Learned estimates of DFT results (not first-principles results):

[ML-HSE06] CH10FeFMn2O6P2 (Cmcm), H vacancy (remark: further charges may be stable): (+/0) CTL above the VBM = 0.87 eV
[ML-HSE06] Ca3MgCd2Te6 (P1), interstitial Cd (remark: further charges may be stable): (+/0) CTL above the VBM = 1.54 eV
[ML-HSE06] cubic Mg3N2, point defect Al_Mg (remark: further charges may be stable): (+/0) CTL above the VBM = 2.71 eV
[ML-r2SCAN with HSE06 band edges] hexagonal In17Ga5P22 (P-6m2), point defect Va_P (remark: further charges may be stable): (+/0) CTL above the VBM = 0.93 eV